Learned estimates of DFT results for possibly hypothetical materials.

## Y2AgSb4 (yttrium silver antimonide) [#115], (113) slab
ML-RPBE results
adsorption energy of Cl by RPBE: -1.61 eV